{"formula": "(201)-oriented Cd₂Sn₂As₃N surface", "sg": "C2", "xc": "ML-r²SCAN+rVV10", "specific surface energy [J/m²]": 0.8}
{"formula": "NbCl", "sg": "Cmcm", "case": "neutral chlorine monovacancy, under chlorine-rich conditions", "xc": "ML-r²SCAN", "formation enthalpy [eV]": 3.3}
{"formula": "Sn₂P₃Se", "sg": "P4mm", "xc": "ML-r²SCAN", "electron-phonon resistivity at 300 K [micro-ohm cm]": 19}
{"formula": "C₈H₅VBi₃IO₄", "sg": "P1̄", "xc": "ML-HSE", "predicted bandgap [eV]": 2.0}
{"formula": "junction between GaSb and Al₀.₃₇₅Ga₀.₆₂₅As₀.₃₇₅Sb₀.₆₂₅, coherently strained to (110)-oriented Al₀.₂₅Ga₀.₇₅Sb", "xc": "ML-HSE06+SOC", "remark": "this method failed a lab check", "valence-band edge of GaSb above that of Al₀.₃₇₅Ga₀.₆₂₅As₀.₃₇₅Sb₀.₆₂₅ [eV]": 0.3}
{"formula": "NiAl on top of Si(001)", "xc": "ML-r²SCAN with HSE06 band edges", "remark": "this method failed a lab check", "n-type barrier height [eV]": 0.5}
{"formula": "junction between In₀.₂₅Ga₀.₇₅N and In₀.₁₈₇₅Ga₀.₈₁₂₅N, coherently strained to (0001)-oriented Mg₀.₂₅Zn₀.₇₅O", "xc": "ML-HSE06+SOC", "remark": "this method failed a lab check", "valence-band edge of In₀.₂₅Ga₀.₇₅N above that of In₀.₁₈₇₅Ga₀.₈₁₂₅N [eV]": 0.0}
{"formula": "W", "sg": "Im-3m", "case": "dilute Pd solute", "xc": "ML-r²SCAN", "E_sol relative to the pure solute element [eV]": 1.5}
{"formula": "K₂SnP₂", "sg": "Ibam", "xc": "ML-r²SCAN and r²SCAN+rVV10", "high-frequency dielectric constant": 5.5}
{"formula": "(010)-oriented Er₃InS₆ surface", "sg": "Pnnm", "xc": "ML-r²SCAN", "remark": "4f levels left out", "ionisation energy [eV]": 6.0}
{"formula": "In₁₀GaAs₄", "sg": "P4/mmm", "xc": "ML-r²SCAN+rVV10", "ΔEf [eV per atom]": -0.1}
{"formula": "orthorhombic Pd₇Se₄(100) deposited on c-BN(110)", "xc": "ML-r²SCAN+rVV10", "remark": "this method failed a lab check", "interface separation energy [J/m²]": 1.0}
{"formula": "HfH₂Te", "sg": "R3m", "xc": "ML-HSE", "predicted bandgap [eV]": 0.7}
{"formula": "SrLaZnAl", "sg": "F4̄3m", "xc": "ML-r²SCAN", "shear modulus [GPa]": 27}
{"formula": "PdSe₂ monolayer supported on Cu(110)", "xc": "ML-r²SCAN+rVV10 with HSE06 band edges", "remark": "this method failed a lab check", "n-type barrier height [eV]": 0.9}
{"formula": "NaAgGa₂S₄", "sg": "I4̄", "case": "silver-on-sulfur antisite", "xc": "ML-r²SCAN+rVV10 with HSE06 band edges", "remark": "further charges may be stable", "(0/-) defect level above the top of the valence band [eV]": 2.1}